At the ML-r²SCAN+rVV10 and r²SCAN level, tetragonal Ca12Ge3W2S21 [#79] shows a highest longitudinal piezoelectric charge constant d of 9.8 pC/N.
At the ML-r²SCAN and HSE06 level, Gd3NiAlTe7 [P21] shows a highest longitudinal piezoelectric charge constant d of 11.6 pC/N.
At the ML-r2SCAN level, huntite-type neodymium aluminum borate shows a highest longitudinal piezoelectric charge constant d of 6.4 pC/N.
According to ML-r2SCAN, tetragonal BiCa4AsO [#107] has a highest longitudinal piezoelectric charge constant d of 8.8 pC/N.
According to ML-r2SCAN, rhombohedral TiPtO3 [#161] has a highest longitudinal piezoelectric charge constant d of 32.6 pC/N.
According to ML-r2SCAN, cubic In8SbAs7 [#216] has a highest longitudinal piezoelectric charge constant d of 1.1 pC/N.
According to ML-r2SCAN, monoclinic Ti2BeO5 [#5] has a highest longitudinal piezoelectric charge constant d of 3.0 pC/N.
At the ML-r²SCAN and PBEsol+U level, orthorhombic MnSr2As2 [#36] shows a highest longitudinal piezoelectric charge constant d of 10.8 pC/N.